Predictions of a model fitted to DFT:

With ML-HSE06, we obtain for Sn on the In site (Sn_In) in Cu₂InGaO₄ (P3̄m1) (remark: further charges may be stable) a (0/+) level relative to the valence band maximum of 1.8 eV.